These calculated values have been blurred a little, so none is exact

| compound | space group | case | theory | result |
|---|---|---|---|---|
| monoclinic HfO2 | P21/c | vacancy on the O sublattice next to the O vacancy | approximate HSE06 | 0/-1 level, VBM-referenced 5.21 eV |
| 4H-SiC | P63mc | nearest-neighbour configuration of one C atom in place of a host Si atom and a single Mg atom replacing Si | approximate HSE06 | transition level above valence band (+1/0) 0.53 eV |